Estimates for ideal, clean interfaces

With surrogate r²SCAN+rVV10, we obtain for trigonal Pr2O2S(0001) grown on cubic Si(111) a work of separation of 1.44 J/m².

Calculations on A15 W(110) grown on ReO3-type ScF3(110) with surrogate r²SCAN+rVV10 (remark: this method failed a lab check: work of separation) yield a work of separation of 1.03 J/m².

Calculations on orthorhombic LaRhO3(001) grown on orthorhombic GdScO3(100) with surrogate r²SCAN+rVV10 yield a work of separation of 3.2 J/m².

With surrogate r²SCAN+rVV10, we obtain for monoclinic ZrTe3(10-1) grown on trigonal Ag2F(10-10) a work of separation of 0.84 J/m².

Calculations on cubic NiAl(110) grown on tetragonal Ga2Te5(121) with surrogate r²SCAN+rVV10 (remark: this method failed a lab check: work of separation) yield a work of separation of 1.34 J/m².

Calculations on tetragonal FePt(101) grown on hexagonal BeO(0001)B with surrogate r²SCAN+rVV10 (remark: this method failed a lab check: work of separation) yield a work of separation of 1.22 J/m².

With surrogate r²SCAN+rVV10, we obtain for CrSi2-type TaGe2(10-10) grown on hexagonal ZrNi3(10-11) a work of separation of 4.09 J/m².

With surrogate r²SCAN+rVV10, we obtain for Fm-3m Th(111) on P63/mmc AuSn(0001) a work of separation of 2.99 J/m².

With surrogate r²SCAN+rVV10, we obtain for rhombohedral Ba2NF(0001) grown on rhombohedral Ca2AsI(0001) a work of separation of 0.26 J/m².

With surrogate r²SCAN+rVV10, we obtain for face-centered cubic Pt(110) grown on monoclinic Ni5Ge3(100) a work of separation of 4.12 J/m².

Calculations on face-centered cubic Pd(111) grown on rhombohedral Ga2O3(0001) with surrogate r²SCAN+rVV10 (remark: this method failed a lab check: work of separation) yield a work of separation of 1.76 J/m².

Calculations on hexagonal Pt2Si3(0001) grown on cubic K2SnCl6(110) with surrogate r²SCAN+rVV10 (remark: this method failed a lab check: work of separation) yield a work of separation of 0.46 J/m².

Calculations on Ia-3d Y3Al5O12(100) on Fm-3m SnF3(100) with surrogate r²SCAN+rVV10 yield a work of separation of 1.08 J/m².

With surrogate r²SCAN+rVV10, we obtain for A15 Cr3Si(100) grown on cubic HfB12(100) a work of separation of 4.63 J/m².

Calculations on orthorhombic Ru5Si3(010) grown on hexagonal TiB2(10-12) with surrogate r²SCAN+rVV10 yield a work of separation of 4.88 J/m².

Calculations on P63/mmc Ta3AlC2(0001) on Cmc21 Bi2SiO5(110) with surrogate r²SCAN+rVV10 (remark: this method failed a lab check: work of separation) yield a work of separation of 2.63 J/m².

With surrogate r²SCAN+rVV10, we obtain for Fd-3m YRh2(110) on Fd-3m Gd2Sn2O7(110) (remark: this method failed a lab check: work of separation) a work of separation of 2.15 J/m².

With surrogate r²SCAN+rVV10, we obtain for cubic Fe(100) grown on trigonal Pr2O2S(01-11) (remark: this method failed a lab check: work of separation) a work of separation of 1.53 J/m².

With surrogate r²SCAN+rVV10, we obtain for L12-ordered CuAu3(111) grown on orthorhombic LaGaO3(110) (remark: this method failed a lab check: work of separation) a work of separation of 0.77 J/m².

Calculations on tetragonal TaTe4(100) grown on tetragonal Ba2SnO4(001) with surrogate r²SCAN+rVV10 (remark: this method failed a lab check: work of separation) yield a work of separation of 0.36 J/m².

With surrogate r²SCAN+rVV10, we obtain for orthorhombic MoO3(100) grown on tetragonal AlGaAs2(100) [zincblende (110)] a work of separation of 0.91 J/m².

With surrogate r²SCAN+rVV10, we obtain for Fm-3m Pt(111) on Ibam Ti6Ge5(110) a work of separation of 4.84 J/m².

Calculations on Fm-3m Pd(111) on Im-3m Li(110) with surrogate r²SCAN+rVV10 yield a work of separation of 3.05 J/m².

Calculations on tetragonal V3B2(100) grown on monoclinic Nb6C5(11-1) with surrogate r²SCAN+rVV10 yield a work of separation of 4.73 J/m².

With surrogate r²SCAN+rVV10, we obtain for R32 Ni3Se2(10-11) on Ibam SiSe2(110) (remark: this method failed a lab check: work of separation) a work of separation of 0.53 J/m².

With surrogate r²SCAN+rVV10, we obtain for rhombohedral RbSmO2(0001) grown on trigonal Te(10-10) a work of separation of 0.43 J/m².

Calculations on CrSi2-type NbGe2(10-10) grown on orthorhombic Ti3B4(001) with surrogate r²SCAN+rVV10 yield a work of separation of 3.18 J/m².

Calculations on cubic LaCd(100) grown on tetragonal Hf5Te4(110) with surrogate r²SCAN+rVV10 yield a work of separation of 1.51 J/m².

Calculations on tetragonal Ta5Si3(101) grown on tetragonal Ta2B(211) with surrogate r²SCAN+rVV10 yield a work of separation of 4.69 J/m².

With surrogate r²SCAN+rVV10, we obtain for cubic TiN(100) grown on inverse perovskite Ti3InN(111) a work of separation of 2.54 J/m².

With surrogate r²SCAN+rVV10, we obtain for Pnma HfSi(001) on P-31m Ta2N(10-10) a work of separation of 2.98 J/m².

With surrogate r²SCAN+rVV10, we obtain for Pm-3m YbIn(100) on P-4m2 HgCdTe2(100) [zincblende (110)] (remark: this method failed a lab check: work of separation) a work of separation of 1.93 J/m².